Estimates for ideal, clean interfaces

orthorhombic AuSn4 (010) deposited on cubic Li2AgSb (100)
functional: ML-estimated r2SCAN+rVV10
remark: this method failed a lab check: work of separation
work of interfacial separation: 1.07 J/m²

Ba (110) on an ε-TaN-structured TaN (11−20) substrate
functional: ML-estimated r2SCAN+rVV10
remark: this method has passed no lab check, and failed one on pairs that react
work of separation (WoS): 1.99 J/m²

monoclinic Ni5Ge3 (110) deposited on hexagonal WC (10-11)
functional: ML-estimated r2SCAN+rVV10
work of interfacial separation: 3.79 J/m²

hexagonal NiAs (10-11) deposited on hexagonal NbB2 (0001)
functional: ML-estimated r2SCAN+rVV10
work of interfacial separation: 4.3 J/m²

orthorhombic Nb3B4 (101) deposited on rhombohedral BaSnF6 (01-12)
functional: ML-estimated r2SCAN+rVV10
remark: this method failed a lab check: work of separation
work of interfacial separation: 1.89 J/m²

rhombohedral RbTbSe2 (0001) deposited on monoclinic Y2GeO5 (110)
functional: ML-estimated r2SCAN+rVV10
work of interfacial separation: 0.39 J/m²

tetragonal AlGaAs2 (100) [zincblende (110)] deposited on orthorhombic Sb2Se3 (100)
functional: ML-estimated r2SCAN+rVV10
work of interfacial separation: 0.46 J/m²

Ce (001) on a Pd2Si (10−11) substrate
functional: ML-estimated r2SCAN+rVV10
remark: this method has passed no lab check, and failed one on pairs that react
work of separation (WoS): 3.14 J/m²

rhombohedral RbSmS2 (10-14) deposited on foordite SnNb2O6 (100)
functional: ML-estimated r2SCAN+rVV10
work of interfacial separation: 0.43 J/m²

tetragonal MoSi2 (001) deposited on anti-ThCr2Si2-type La2BiO2 (103)
functional: ML-estimated r2SCAN+rVV10
work of interfacial separation: 1.51 J/m²

orthorhombic NbB (111) deposited on orthorhombic Cr3C2 (001)
functional: ML-estimated r2SCAN+rVV10
work of interfacial separation: 4.85 J/m²

trigonal Ti6O (0001) deposited on rhombohedral Bi4Se3 (0001)
functional: ML-estimated r2SCAN+rVV10
work of interfacial separation: 2.96 J/m²